{"formula": "AlAs(110)–ScPt interface", "xc": "ML-r2SCAN", "interfacial energy γ [J/m^2]": 0.4}
{"formula": "InGaAs2(001)–Hf2Ni interface", "xc": "ML-r2SCAN", "interfacial energy γ [J/m^2]": -0.1}
{"formula": "Ga2AsP(001)–GdB2 interface", "xc": "ML-r2SCAN", "interfacial energy γ [J/m^2]": -0.2}
{"formula": "c-BN(001)–ZrGa2 interface", "xc": "ML-r2SCAN", "interfacial energy γ [J/m^2]": 3.6}